Estimates, from a fitted model

Columns: ML-estimated fundamental band gap [eV]; ML-estimated melting point [K]; ML-estimated compression modulus [GPa]
H5PbC2OBrN6 is 3.22, 555, 20.5
K2Ag2TiSe4 is 1.83, 1106, 23.6
Rb3YS3 is 3.22, 1261, 25.5
C16H36S3.92Se0.08Sn is 3.95, 317, 7.8
P-3m1 Ba1.812H1.8326F0.7854Br is 4.13, 1160, 33.9
TlCoP2O7 is 3.56, 1144, 53
Mn0.05Zn3.95O3 is 2.52, 1520, 133
Bi1.94La0.06S3 is 1.17, 1076, 38.1
Ga1.25In0.75Te5 is 1.06, 916, 24.5
NiB0.9Sb0.1F5 is 4.71, 772, 26.8
SnCl0.7Br1.3 is 3.39, 499, 22.1
KNa0.85Rb0.15S is 3.15, 1087, 25.1
CsBa2Ga2Sb3O13 is 3.67, 1709, 87
P63/mmc SrReF9 is 3.48, 539, 27.0
In2Na2Se6Sn is 2.20, 886, 19.6
MnCN2 is 3.50, 1354, 87
NaBiSO is 1.46, 1041, 46.1
Hg2BaO2Cl2 is 3.00, 893, 44.5
Fm-3m Mg2Ge0.25Si0.75 is 0.75, 1341, 55
Mg2AgAlTe4 is 2.45, 1210, 41.9
K6Sr3Nb6H2O22 is 3.57, 1420, 77
NaZnIn3Ga2Te9 is 1.40, 975, 26.3
Na2Ta4Se4S19 is 1.74, 892, 22.7
BaAg2SiS4 is 2.40, 1276, 49.6